Calculated results with some random noise added

baddeleyite-type hafnium dioxide, tantalum–silicon defect pair (Ta_{Hf}–Si_{Hf}) by approximate HSE06 → Eb (neutral defects, isolated defects minus complex) 0.04 eV